In place of calculations or measurements, all entries below give a machine-learned model's estimate of what the named method would yield. Some random noise has been added.

For the Ba(110)/CuAl2-type Ta2Si(112) stack with 11.4 atoms/nm² of Zr between the layers (remark: not checked against measurements), ML-r2SCAN gives the relaxed separation work (lower of the values for leaving the impurity on the film or on the substrate) as about 1.16 J/m2.
Our ML-r2SCAN+rVV10 estimate of the impurity-modified work of separation for the Sn(100)/GaN(10-10) (wurtzite structure) stack with 0.67 ML of S between the layers (remark: this method failed its lab check) is 0.84 J/m2.
When X2 oxyorthosilicate-type Y2SiO5(-111) coated with Ni(001), with 9.2e14 F atoms per square centimetre at the boundary (remark: not checked against measurements) is treated with ML-r2SCAN, the relaxed separation work (lower of the values for leaving the impurity on the film or on the substrate) is 1.19 J/m2.
The value we adopt for the ML-r2SCAN work of separation (relaxed, with the impurity staying on whichever surface gives the lower energy) of Fe(110) on rock salt-type NaCl(110) with N at a dose of 7.6e14 cm^-2 between them (remark: not checked against measurements) is 0.22 J/m2.
For Ir(001) on lithium metasilicate-type Li2SiO3(100) with 6.0e14 N atoms per square centimetre where the two meet (remark: this method failed a lab check: a work of adhesion's change between two substrates), the work of separation after relaxation expected from ML-r2SCAN+rVV10 is 0.51 J/m2.
Note that the ML-r2SCAN work of separation (relaxed, with the impurity staying on whichever surface gives the lower energy) for the Pt(001)/Re-ended ReB2(0001) (rhenium diboride structure) boundary decorated with N at an areal density of 12.6 nm^-2 (remark: not checked against measurements) is 1.9 J/m2.
At the ML-r2SCAN+rVV10 level, the relaxed interfacial work of separation for TiN(001) in contact with ZrO2(-111) (baddeleyite structure) across an interface containing 3.4 O atoms per square nanometre (remark: this method failed a lab check: a work of adhesion's change between two substrates) is about 1.8 J/m².
Modelling a layer of Cd(0001) on a substrate of rock salt-type HfC(001) with 9.3 atoms/nm² of N sandwiched between them (remark: this method has passed no lab check, and failed one on pairs that react) with ML-r2SCAN+rVV10, one finds that the work of separation (relaxed, with the impurity staying on whichever surface gives the lower energy) is about 0.79 J/m².
Next is the TiAl(101)/PtCoO2(01-12) (delafossite structure) boundary decorated with 2.2 atoms of N per square nanometre (remark: not checked against measurements), where ML-r2SCAN puts the film-substrate work of separation (including relaxation, with the impurity remaining on the surface where it is more stable) at 3.0 J/m2.
The ML-r2SCAN data give the relaxed work of separation (cost per unit area of detaching the film, with the impurity on the more favourable face) for a film of Au(111) on FeSi-type CoSi(110) with S impurities at 4.9e14 cm⁻² at the interface (remark: not checked against measurements) as 0.38 J/m².
In the case of the Sn(100)/rock salt-type TaC(001) stack with an amount of S equivalent to 0.58 ML between the layers (remark: not checked against measurements), the work of separation from ML-r2SCAN is 0.5 J/m2.
For the TiN(001)/ZrO2(210) (polar orthorhombic hafnia structure) stack with S at an areal density of 11.2 nm^-2 between the layers (remark: not checked against measurements), we find the ML-r2SCAN relaxed adhesion energy (work per area to split the interface, minimized over which surface keeps the impurity) to be 0.3 J/m².
Modelling the Sc(0001)/TaN-ended TaN(0001) (ε-TaN structure) stack with C at 0.86 monolayer coverage between the layers (remark: this method has passed no lab check, and failed one on pairs that react) with ML-r2SCAN+rVV10, one finds that the interfacial work of separation (both surfaces relaxed, impurity retained by the one that binds it more strongly) is 1.5 J/m².
We report the ML-r2SCAN+rVV10 relaxed work of separation (impurity left on the energetically preferred surface) for the interface between RuAl(110) and Re-ended rhenium diboride-type ReB2(0001) containing 1/3 ML of S (remark: this method has passed no lab check, and failed one on pairs that react) as 1.80 J/m2.
For the relaxed film-substrate work of separation for a layer of Ag(001) on a substrate of HfO2(210) (polar orthorhombic hafnia structure) with 1.1e15 atoms/cm² of P sandwiched between them (remark: not checked against measurements), the ML-r2SCAN value is about 0.4 J/m2.
With ML-r2SCAN, the interfacial work of separation for Al3Sc(111) in contact with IrO2(100) (rutile structure) across an interface containing H impurities at 7.8e14 cm⁻² (remark: not checked against measurements) is about 4.3 J/m2.
If ML-r2SCAN+rVV10 is used for a film of Zn(0001) on W2C(101) (ζ-Fe2N structure) with 12.9 atoms/nm² of O at the interface (remark: this method has passed no lab check, and failed one on pairs that react), the resulting relaxed work of separation is 0.7 J/m².
Turning to lithium niobate-type LiTaO3(10-10) coated with V(110), with 9.2 atoms/nm² of Al at the boundary (remark: this method failed a lab check: a work of adhesion's change between two substrates), the ML-r2SCAN+rVV10 relaxed separation work (lower of the values for leaving the impurity on the film or on the substrate) amounts to about 1.5 J/m2.
